monoclinic Zr6C3ON2 (space group C2/m) by ML-r2SCAN meta-GGA => absorption of a small sphere in water (400 to 700 nm) 33 μm²/μm³
orthorhombic PdRh2La2 (space group Immm) by ML-r2SCAN meta-GGA => absorption of a small sphere in water (400 to 700 nm) 12 μm²/μm³
hexagonal V3AuSr2 (space group P-6m2) by ML-r2SCAN meta-GGA => absorption of a small sphere in water (400 to 700 nm) 19 μm²/μm³
trigonal Ti2Nb (space group P3) by ML-r2SCAN meta-GGA => absorption of a small sphere in water (400 to 700 nm) 12 μm²/μm³